Compound  Symmetry  Theory  Ratio of bulk modulus to shear modulus
CuGaTeSe  R3m  ML-r2SCAN+rVV10  2.68
Ti₂CrGe₆  C222  ML-r2SCAN meta-GGA  1.183
Ho₆MnBi₂  P-62m  ML-r2SCAN+rVV10  1.63
BaV₂Pb₃W₆  P3m1  ML-r2SCAN meta-GGA  2.12
Ba₄ScTaCu₃S₁₁  P-1  ML-r2SCAN meta-GGA  2.29
V₃MoO₆  R-3  ML-r2SCAN+U  2.63
YTlPd3O9  Cm  ML-r2SCAN meta-GGA  2.58
C₂Br₃F₂NO  P2₁/c  ML-r2SCAN+rVV10  2.00